Estimates, from a fitted model

Columns: ML-estimated atomic volume Ω [Å³/atom]; ML-estimated room-temperature thermal conductivity [W/(m K)]
IrSe3I11 | 37.5 0.62
Rb3W2 | 46.3 9
Mg3As1.4Sb0.6 | 23.3 1.8
RbAgI2 | 39.1 0.33
RbH6C5S4NO3 [P21/c] | 14.00 1.3
Ta0.05Nb0.95B2 | 8.98 90
Sr3MnSb2O9 | 13.22 2.4
Na2ZnGe2O6 | 13.55 3.1
BaSr3Ru2O9 | 14.63 1.8
CaSr3Ta2O9 [P-3m1] | 13.96 2.4
CsH3C4Cl2 | 17.29 1.3
Ba5Sr2Bi4O2 [C2/m] | 34.3 0.74
Cr8AsSb4 | 16.56 3.0
Ce2P3H5O10 | 12.00 2.4
AgTbPbO4 | 14.75 1.8
ZrSnRh2 | 16.51 13
LaBaTe3Ag | 33.6 0.8
Rh11Ge10 | 14.84 7.8
Pt17Rh2 | 14.88 53
CsLaC2O6 | 15.32 1.4
PrMgV3O10 | 13.77 2.8
CoP2H9C2BrO7 [P-1] | 10.32 1.9
Eu5(SnAs)2 | 30.7 1.0
Al0.1BaIn0.9NdO4 | 15.44 1.9